{"formula": "ErLi3I6", "sg": "C2, no. 5", "xc": "ML-r²SCAN+rVV10", "remark": "without LO-TO splitting", "top zone-centre optical mode [1/cm]": 239}